# Output of a DFT surrogate for materials that may not exist (not simulated directly)

Task: estimate the ML-r2SCAN meta-GGA result for amorphous Si63Al25Ti12 oxide (remark: a learned potential made the glass).
Answer: predicted gap with tail states 3.19 eV

Q: What does ML-HSE06 hybrid DFT give for S57Te43 glass (remark: a learned potential made the glass)?
A: The predicted gap without tail states is 1.66 eV.

Task: estimate the ML-r2SCAN meta-GGA result for Si0.39Al0.34La0.27O1.5N0.13 glass (remark: a learned potential made the glass).
Answer: predicted gap with tail states 3.73 eV

Q: What does ML-HSE06 hybrid DFT give for Te48As31Si21 glass (remark: a learned potential made the glass)?
A: The predicted gap without tail states is 1.61 eV.

Task: estimate the ML-r2SCAN meta-GGA result for amorphous As96Y4 oxide (remark: a learned potential made the glass).
Answer: predicted gap with tail states 3.22 eV

Task: estimate the ML-HSE06 hybrid DFT result for Ga0.78Ta0.22O1.5N0.15 glass (remark: a learned potential made the glass).
Answer: predicted gap with tail states 4.05 eV

Task: estimate the ML-r2SCAN meta-GGA result for SiO2-TiO2 glass (38 mol% TiO2, balance SiO2) (remark: a learned potential made the glass).
Answer: predicted gap with tail states 3.36 eV

Task: estimate the ML-HSE06 hybrid DFT result for Si0.75Y0.25O1.61N0.18 glass (remark: a learned potential made the glass).
Answer: predicted gap with tail states 5.06 eV